Estimated by a model fitted to DFT

1. film of P2/c ZnWO4(010) on Pmmn CrSBr(001): ML-predicted r²SCAN+rVV10 ideal work of separation (W_sep) 0.2 J/m^2
2. film of R3m InSe(0001) on F-43m LiZnN(100): ML-predicted r²SCAN+rVV10 ideal work of separation (W_sep) 0.5 J/m^2
3. film of P21/c MoO2(010) on Fm-3m CoSi2(111): ML-predicted r²SCAN+rVV10 ideal work of separation (W_sep) 1.7 J/m^2
4. Fd-3m Si(110) on Pbcn CaNb2O6(100): ML-predicted r²SCAN+rVV10 ideal work of separation (W_sep) 0.5 J/m^2
5. film of P6322 SrTa4O11(10-12) on F-43m ZnTe(110): ML-predicted r²SCAN+rVV10 ideal work of separation (W_sep) 0.8 J/m^2
6. film of P63/m Ti3Se4(10-10) on P4132 Ta3Al2C(110): ML-predicted r²SCAN+rVV10 ideal work of separation (W_sep) 2.2 J/m^2
7. film of I4/mmm Sr2TiO4(001) on P-3m1 La2O2Se(01-11): ML-predicted r²SCAN+rVV10 ideal work of separation (W_sep) 1.1 J/m^2
8. film of Fm-3m Al(110) on Pmmn Cu3Sn(021): ML-predicted r²SCAN+rVV10 ideal work of separation (W_sep) 2 J/m^2
9. film of P63/mmc Hf(0001) on P63/mmc Pt2Si3(0001): ML-predicted r²SCAN+rVV10 ideal work of separation (W_sep) 3.9 J/m^2
10. film of I41md TaAs(103) on Cmcm BaPd(111): ML-predicted r²SCAN+rVV10 ideal work of separation (W_sep) 1.6 J/m^2
11. film of I4/mcm CuAl2(101) on Pmmn Ag3Sn(100): ML-predicted r²SCAN+rVV10 ideal work of separation (W_sep) 1.9 J/m^2
12. film of P63/mmc Os(0001) on P21/c SrBiO3(011): ML-predicted r²SCAN+rVV10 (remark: this method failed a lab check: work of separation) ideal work of separation (W_sep) 1.8 J/m^2
13. film of C2/m TiO(001) on Im-3 CoSb3(110): ML-predicted r²SCAN+rVV10 (remark: this method failed a lab check: work of separation) ideal work of separation (W_sep) 2.1 J/m^2
14. CuZn(110)–Ga-ended Ti2GaC(0001) (211 MAX type) interface: ML-predicted r²SCAN+rVV10 (remark: this method has passed no lab check, and failed one on pairs that react) separation work 2.6 J/m^2
15. film of Fm-3m CrN(100) on I-4 Cu2ZnSnSe4(001): ML-predicted r²SCAN+rVV10 ideal work of separation (W_sep) 1.1 J/m^2
16. Nb(110)–MoC(10−10) (tungsten carbide type) interface: ML-predicted r²SCAN+rVV10 (remark: this method has passed no lab check, and failed one on pairs that react) separation work 6 J/m^2
17. Ba(110)–O-ended PdCoO2(0001) (delafossite type) interface: ML-predicted r²SCAN+rVV10 (remark: this method has passed no lab check, and failed one on pairs that react) separation work 4.4 J/m^2
18. film of R-3m PtCoO2(0001) on P3121 GeO2(10-11): ML-predicted r²SCAN+rVV10 (remark: this method failed a lab check: work of separation) ideal work of separation (W_sep) 3.9 J/m^2
19. film of Fm-3m Ir(110) on P63/mmc Os(0001): ML-predicted r²SCAN+rVV10 ideal work of separation (W_sep) 5.6 J/m^2
20. film of P21/c PrCuS2(001) on P-62m CaAgAs(10-10): ML-predicted r²SCAN+rVV10 ideal work of separation (W_sep) 1.2 J/m^2
21. P63/mmc Zr2InN(0001) on Pm-3m TiTc(111): ML-predicted r²SCAN+rVV10 ideal work of separation (W_sep) 4.3 J/m^2
22. film of Pnnm NiSb2(010) on Pbca HfO2(011): ML-predicted r²SCAN+rVV10 (remark: this method failed a lab check: work of separation) ideal work of separation (W_sep) 0.7 J/m^2
23. film of Pm-3m PrB6(111) on R-3m Sr3V2O8(0001): ML-predicted r²SCAN+rVV10 (remark: this method failed a lab check: work of separation) ideal work of separation (W_sep) 0.9 J/m^2
24. Fm-3m NdSe(100) on R-3c InF3(11-20): ML-predicted r²SCAN+rVV10 (remark: this method failed a lab check: work of separation) ideal work of separation (W_sep) 2.5 J/m^2
25. Bi(0001) on Y-ended YB2(11−21) (aluminium diboride structure): ML-predicted r²SCAN+rVV10 (remark: this method has passed no lab check, and failed one on pairs that react) separation work 1.3 J/m^2
26. film of Pm-3m VTc(111) on Pm-3m TbMg(100): ML-predicted r²SCAN+rVV10 ideal work of separation (W_sep) 3.5 J/m^2
27. Fm-3m TaC(100) on Fm-3m AgBr(100): ML-predicted r²SCAN+rVV10 (remark: this method failed a lab check: work of separation) ideal work of separation (W_sep) 0.8 J/m^2
28. film of Pm-3m TiRe(111) on Pnma GeSe(001): ML-predicted r²SCAN+rVV10 (remark: this method failed a lab check: work of separation) ideal work of separation (W_sep) 2.9 J/m^2
29. Fm-3m AcH2(111) on P4/mmm FePd(101): ML-predicted r²SCAN+rVV10 ideal work of separation (W_sep) 2.2 J/m^2
30. Pd(111) on NiGe(210) (MnP structure): ML-predicted r²SCAN+rVV10 (remark: this method has passed no lab check, and failed one on pairs that react) separation work 3.4 J/m^2
31. film of I4/m Nb5Te4(100) on Fm-3m PbSe(110): ML-predicted r²SCAN+rVV10 (remark: this method failed a lab check: work of separation) ideal work of separation (W_sep) 0.3 J/m^2
32. film of Cmc21 Si2N2O(110) on R-3m Sr3P2O8(0001): ML-predicted r²SCAN+rVV10 ideal work of separation (W_sep) 2 J/m^2